| compound | functional | remark | formation energy E_f [eV atom⁻¹] |
|---|---|---|---|
| Se62Ga22Si16 glass | ML-r²SCAN+D3 | a learned potential made the glass | -0.49 |